Neural-network predictions for real and hypothetical materials (not first-principles results).

## VIr deposited on H-terminated diamond(111)
ML-r2SCAN results
interface energy: 1.70 J/m²

## V2Ga3 (space group #83)
ML-PBEsol results
resistivity at 300 K: 39.0 μΩ cm

## Ge2As2Te5(0001)/CuScS2(11-20)
ML-r²SCAN+rVV10 with HSE06 band edges results
valence offset (film less substrate): 0.19 eV

## Zn in Ru at 600 K
ML-r2SCAN results
free energy of segregation to grain boundaries: -0.47 eV

## Nb2VZn (space group #40)
ML-r2SCAN results
shear modulus: 60 GPa

## RhPS(100) slab (space group #198)
ML-r²SCAN+rVV10 results
ionization potential: 5.30 eV

## CsTbSe4 (space group #125)
ML-r2SCAN results
mean lattice thermal conductivity with one isotope of each element at 300 K by the Boltzmann equation in r2SCAN: 1.42 W/(m K)

## Na6Pr4Y4NO (space group Immm)
ML-PBEsol results
resistivity at 300 K: 53 μΩ cm

## Y2SnSe4 (space group #36)
ML-r2SCAN results
mean lattice thermal conductivity with one isotope of each element at 300 K by the Boltzmann equation in r2SCAN: 1.01 W/(m K)

## Co0.53Hf0.07B0.19P0.21 metallic glass
ML-r2SCAN results
remark: a learned potential made the glass
formation energy: -0.29 eV/atom

## C12H8Ag2CoN8(010) slab (space group #15), from the bulk band edges
ML-r²SCAN+rVV10 results
ionization potential: 5.68 eV

## Mg2Ca3Se5(130) slab (space group #5)
ML-r2SCAN results
ionization potential: 5.17 eV

## AuGa2 on 3C-SiC(001)
ML-r2SCAN results
interface energy: 1.37 J/m²

## PdGa5 deposited on α-Ga2O3(0001)
ML-r²SCAN with HSE06 band edges results
remark: this method failed a lab check
electron barrier: 1.00 eV

## lanthanum orthoniobate (space group #141)
ML-r2SCAN results
shear modulus: 30.2 GPa

## β-Al1.5Ga0.5O3/β-Al1.25Ga0.75O3 heterostructure, coherently strained to (001)-oriented β-Al0.75Ga1.25O3
an ML model of a dielectric-dependent hybrid with spin–orbit coupling results
remark: this method failed a lab check
electron barrier from the first layer into the second: -0.18 eV